Neural-network predictions for known or invented materials

Ni (space group P63/mmc), dilute Al solute / ML-DFT (r2SCAN) / heat of solution with respect to the pure elemental solute: -1.49 eV
W, dilute Ni dopant / ML-DFT (r2SCAN) / heat of solution with respect to the pure elemental solute: 1.28 eV
Bi (space group R-3m, #166), dilute Ag dopant / ML-r2SCAN+rVV10 / heat of solution with respect to the pure elemental solute: 1.09 eV
Rh, dilute Co dopant / ML-DFT (r2SCAN) / heat of solution with respect to the pure elemental solute: 0.16 eV
Pd, dilute Si dopant / ML-DFT (r2SCAN) / heat of solution with respect to the pure elemental solute: -1.83 eV
Ir (space group Fm-3m, #225), dilute In dopant / ML-DFT (r2SCAN) / heat of solution with respect to the pure elemental solute: 0.51 eV
Sn (space group I41/amd), dilute Ba solute / ML-DFT (r2SCAN) / heat of solution with respect to the pure elemental solute: -1.16 eV
face-centered tetragonal In, dilute Ga dopant / ML-DFT (r2SCAN) / heat of solution with respect to the pure elemental solute: 0.41 eV
Ag (space group P63/mmc), dilute Sc solute / ML-DFT (r2SCAN) / heat of solution with respect to the pure elemental solute: -0.44 eV
C (space group P63/mmc, #194), dilute Ir dopant / ML-r2SCAN+rVV10 / heat of solution with respect to the pure elemental solute: 5.61 eV
Os (space group Pm-3n, #223), dilute Al dopant / ML-DFT (r2SCAN) / heat of solution with respect to the pure elemental solute: -0.27 eV